Compound; Symmetry; Theory; Static dielectric constant
Ca4TiN4; P-1; ML-DFT-r2SCAN; 15.4
hexagonal Ag2F2ORb2; P-6, no. 174; ML-r²SCAN+rVV10; 7.0
orthorhombic BrF2IO2Sn4; Pmna, no. 53; ML-DFT-r2SCAN; 25.8
orthorhombic F12K4Na2O3SeTe2; Cmcm, no. 63; ML-DFT-r2SCAN; 6.7
tetragonal ordered Mg0.5Cd0.5S; I-42d, no. 122; ML-r²SCAN and r²SCAN+rVV10; 7.4
orthorhombic LaO6TaTi; Pna2_1, no. 33; ML-DFT-r2SCAN; 55.1
monoclinic As3Ga2Tl; Cc, no. 9; ML-r²SCAN and r²SCAN+rVV10; 18.4
trigonal Ge2S6Te; P-31m, no. 162; ML-r²SCAN and r²SCAN+rVV10; 36.6